Properties predicted by machine learning for real and hypothetical materials (not calculations):

Q: What does ML-DFT (r2SCAN) give for antiperovskite Sm3InN?
A: The vibrational contribution to the free energy at 100 K is 23.3 meV per atom.